Compound; Space group; Theory; Remark; Highest-frequency Γ mode without LO–TO splitting [cm⁻¹]
CoGdO3; R-3; ML-r2SCAN meta-GGA; without LO-TO splitting; 637
Nb3O9Sc; C2/c; ML-PBE0; without LO-TO splitting; 984
Al2CoGe2; C2/m; ML-r2SCAN meta-GGA; without LO-TO splitting; 363
Gd2MgO6Ti; R3; ML-r2SCAN meta-GGA; without LO-TO splitting; 691
AlPd4Sb3; P3m1; ML-r2SCAN meta-GGA; without LO-TO splitting; 266
Al6CrCu4O16; I-4; ML-r2SCAN meta-GGA; without LO-TO splitting; 923
Rb3AcBi2O6; P-3m1; ML-r2SCAN meta-GGA; without LO-TO splitting; 662
yttrium orthoscandate; P6_3cm; ML-r2SCAN+U; without LO-TO splitting; 694